Machine-learning estimates, not calculations

formula, functional, remark, work of separation W_sep [J/m^2]
Fm-3m Pt(110) on P-3m1 La2O2S(0001), surrogate r²SCAN+rVV10, this method failed a lab check: work of separation, 1.6
antifluorite dirhodium phosphide (110) covered by rhombohedral bismuth(01-12), surrogate r²SCAN+rVV10, -, 1.9